Estimates for ideal, clean interfaces

Calculations on SrF2 (111) on top of Mg2NF (001) with estimated r2SCAN+rVV10 yield a work of separation of 0.57 J/m².